Rough figures, taken from calculations and perturbed at random.

What does approximate r2SCAN with HSE06 band edges give for the hole barrier of the Mo3Si/β-Ga2O3(-201) contact (remark: this method failed its lab check)? about 4.6 eV.
Q: What is the approximate r²SCAN migration barrier (along [0 0 1]) for migration of the H interstitial in rutile tin(IV) oxide (charge state +1)? A: about 0.43 eV.
Note on AlBe on amorphous SiO2 (remark: a learned potential made the glass): unrelaxed work of separation with approximate r²SCAN is 1.81 J/m².
[approximate r²SCAN] The lowest energy found relative to the nearest pair (charge +1, 5.45 Å apart) for the In–Te complex (InSi–TeSi) in diamond cubic elemental silicon (Fd-3m) is 0.87 eV.
The approximate r²SCAN data give the segregation energy per defect for a Σ3(112) boundary in tungsten with H occupying interstitial void 3 and P substituting for W at the compressed site as about -0.73 eV.
Based on approximate HSE06 with spin–orbit coupling, the segregation energy from the bulk for a-Ti0.50Si0.50/Si interface model 14 with B_Si in plane 3 (site 1, 4 Si in the first shell) is estimated at about -0.8 eV.
The approximate r2SCAN (Ansatz, on VASP's structure, k points: 4, spin orbit: False) functional places the shift of the electron barrier for S_i in the a-Hf0.50Si0.50 layer of a contact to Si (site 3, coordination 1 Hf + 5 Si, sample 4) at about -0.08 eV.
The value we adopt for the approximate HSE metastable transition level above valence band (0/-1) of the H–H complex (H_i–H_i) in θ-aluminum(III) oxide (C2/m) is about 6.73 eV.
Method: approximate r²SCAN; property: segregation energy per defect; structure: Co Σ9(114) GB (structure 2) + 2F_i (sites 1 and 3); value: about -1.8 eV.
The upper bound on the migration barrier (in all three dimensions) that approximate r²SCAN assigns to migration of the Br interstitial in ordered ferroelectric Hf0.5Zr0.5O2 (charge state +1) is 3.0 eV.
The approximate HSE prediction for the transition level above valence band (+3/+1) of the Y–vacancy complex (YSn–VO) in α-tin(II) oxide (P4/nmm) (remark: Y_Sn–v_O(+3) has rearranged away from the named sites; Y_Sn–v_O(+1) has rearranged away from the named sites) is about -0.4 eV.
The binding energy (positive if they attract) (between neutral defects) obtained with approximate HSE for the C–Cl complex (CS–ClS) in 2H-moly disulfide (P6_3/mmc) is 0.1 eV.
The approximate r2SCAN+rVV10 with HSE06 band edges value of the hole barrier from the lower sheet into the upper for an InOCl/SnO heterobilayer (remark: this method failed a lab check: barrier for holes) is 2.12 eV.
For the segregation energy (from the interior of AlN) of Zn_Al or Zn_Ga at the AlN/GaN(0001) interface (2.85×10¹⁴/cm²), approximate HSE yields about -0.1 eV.
The migration barrier (along [0 1 0]) for migration of the Ag interstitial in ordered crystalline indium gallium zinc oxide (charge state +2, unpaired electrons: 1) (remark: In r2SCAN a form with the displaced host atom further from the guest, or the host further rearranged, lies up to 0.2 eV below the lowest compact form), according to approximate r²SCAN, is about 0.37 eV.
For a system consisting of the InGaAs (In fraction 0.5)/Al0.5625Ga0.4375P0.375Sb0.625 interface, coherently strained to (001)-oriented InP, the approximate HSE06 with spin–orbit coupling hole barrier from the first layer into the second is 0.00 eV.
In this work, the binding energy (positive if they attract) (O_C(0) + P_Si(+1) → O_C–P_Si(+1)) for the O–P complex (OC–PSi) in 4H-carborundum at the approximate HSE level is 1.5 eV.
